Estimated by a model fitted to DFT

According to ML-estimated HSE06, Cd on the Zr sublattice and the Hf_Zr substitutional defect on neighbouring sites in monoclinic ZrO2 (remark: shallow levels aren't counted) has a transition level above valence band (0/-2) of 1.16 eV. According to estimated HSE06, a nearest-neighbor pair of a Se atom occupying a P site and substitutional Hf on the In sublattice in zinc-blende InP [F-43m] (remark: shallow levels aren't counted) has a transition level above valence band (+2/0) of 1.34 eV. At the surrogate HSE06 level, a single Ta atom replacing Mo with the Y-on-Mo substitution as its nearest neighbour in bulk 2H-MoS2 (remark: shallow levels aren't counted) shows a location of ε(-2/-3) above the valence band edge of 1.05 eV. According to ML-HSE06, Pt on Si's site next to interstitial vanadium (V, which isn't a vacancy) in diamond cubic Si [Fd-3m] (remark: shallow levels aren't counted) has a (+/0) charge transition level above the VBM of 0.62 eV. According to estimated HSE06, substitutional boron on the carbon sublattice paired with a nitrogen atom at an interstitial site in 4H-SiC (remark: shallow levels aren't counted) has a +2/+1 level, VBM-referenced of 0.99 eV. According to ML-predicted HSE06, Li on Be's site next to Mg on Be's site in wurtzite BeO (remark: shallow levels aren't counted) has an energy of the -1/-3 transition above the valence band top of 9.38 eV. At the ML-HSE06 level, a complex of Ti substituting for Hf and a H atom at an interstitial site in monoclinic HfO2 (remark: shallow levels aren't counted) shows a transition level above valence band (-2/-3) of 5.58 eV. According to ML-HSE06, Ni on In's site next to interstitial F in bixbyite In2O3 [Ia-3] (remark: shallow levels aren't counted) has a thermodynamic charge transition level (+1/0) from the valence band of 0.62 eV. At the surrogate HSE06 level, S at a site normally held by O and a single K atom replacing La side by side in rhombohedral LaAlO3 [R-3c] (remark: shallow levels aren't counted) shows a thermodynamic charge transition level (0/-2) from the valence band of 1.93 eV. At the ML-estimated HSE06 level, Cu on Al's site next to Li on Al's site in zinc-blende AlAs [F-43m] (remark: shallow levels aren't counted) shows a transition level above valence band (-3/-4) of 1.88 eV. According to ML-predicted HSE06, the Y_W-N_i complex in tungstenite (WS2) [P63/mmc] (remark: shallow levels aren't counted) has a thermodynamic 0/-1 level above the valence band of 0.57 eV. According to surrogate HSE06, a nearest-neighbor pair of a Li interstitial and an extra, interstitial Li atom in β-Si3N4 (remark: shallow levels aren't counted) has an energy of the +2/0 transition above the valence band top of 3.56 eV. According to surrogate HSE06, a complex of a vanadium interstitial defect and a substitutional S impurity in germanium-I (remark: shallow levels aren't counted) has an E(+/0) - E_VBM of 0.6 eV. According to surrogate HSE06, the Pd_Si-V_Si complex in zinc-blende SiGe [F-43m] (an ordered alloy) (remark: shallow levels aren't counted) has a transition level above valence band (0/-1) of 0.44 eV. According to ML-estimated HSE06, a single Re atom replacing B adjacent to a single O atom replacing N in bulk hexagonal BN (remark: shallow levels aren't counted) has a +1/0 charge-state transition energy above the VBM of 3.13 eV. At the ML-HSE06 level, a Si_i interstitial beside a vacancy on the O site in α-quartz SiO2 (remark: shallow levels aren't counted) shows a ε(+1/0) referenced to the valence band edge of 5.14 eV. According to ML-predicted HSE06, an O atom at an interstitial site beside Li replacing an Al atom in wurtzite AlN (remark: shallow levels aren't counted) has a +2/+1 thermodynamic level (from VBM) of 0.27 eV. At the ML-estimated HSE06 level, a nearest-neighbor pair of a Ta atom occupying an Al site and an Ag atom occupying an Al site in θ-Al2O3 (remark: shallow levels aren't counted) shows a ε(+2/+1) referenced to the valence band edge of 0.42 eV. At the surrogate HSE06 level, the Ta_Hf-W_Hf complex in HfZrO4 [Pc] (an ordered alloy) (remark: shallow levels aren't counted) shows a 0/-1 ionization level above the VBM of 4.63 eV. At the ML-HSE06 level, a Na atom at an interstitial site beside As replacing an O atom in hexagonal La2O3 (remark: shallow levels aren't counted) shows a transition level above valence band (+6/+4) of 1.66 eV. At the ML-estimated HSE06 level, the nearest-neighbour configuration of the C interstitial and the P monovacancy in zinc-blende GaP (remark: shallow levels aren't counted) shows a transition level for -1/-2 relative to the VBM of 1.96 eV. At the ML-HSE06 level, the W_In-K_i pair in InGaZnO4 [P2/m] (an ordered alloy) (remark: shallow levels aren't counted) shows a ε(+4/+3) − E_V of 1.73 eV. At the surrogate HSE06 level, a single Zr atom replacing Cu immediately neighbouring Fe substituting for Cu in cuprite Cu2O (remark: shallow levels aren't counted) shows a location of ε(+1/0) above the valence band edge of 1.37 eV. According to ML-predicted HSE06, Sn on the Mg site beside S at an O site in MgO [Fm-3m] (remark: shallow levels aren't counted) has a 0/-1 ionization level above the VBM of 6.31 eV.